A fitted model's guesses for materials that may not exist

Compound; Space group; Method; Result
Ca6SiO8; Fm-3m, #225; ML-r²SCAN; total infrared intensity 10211 km/mol
Mn4TeS3; I-42m, #121; ML-HSE; predicted least direct gap 2.90 eV
AuCeP; P6_3mc, #186; ML-r²SCAN; formation energy with spin-orbit coupling -1.14 eV/atom
Bi2Pb2KRb; Imm2, #44; ML-r2SCAN+rVV10; permittivity at 633 nm (ε2) 14.6
InMg2Rh7; I4/mmm, #139; ML-r²SCAN; predicted band gap with spin-orbit coupling 0.00 eV
Na5KI6; C2/m, #12; ML-r2SCAN+rVV10 and r2SCAN; strongest infrared line 119 cm-1
MgRb2Cl4; I4/mmm, #139; ML-r2SCAN+U+rVV10; mean sound speed 2.27 km/s
Ir11Tc5CoCr3; C2/m, #12; ML-r²SCAN; cohesive energy with spin-orbit coupling 6.00 eV/atom
Bi3O4Cl; P4/mmm, #123; ML-r2SCAN+rVV10; volume 17.6 Å³ per atom
K3Nb3O12B2; P31m, #157; ML-r2SCAN + SOC; r2SCAN gap with the coupling 2.86 eV
CoSb2; R-3m, #166; ML-r2SCAN+rVV10; transverse sound speed 2.35 km/s
Zn2Ag3Ca3; P-62m, #189; ML-r²SCAN; density 5.09 g/cm³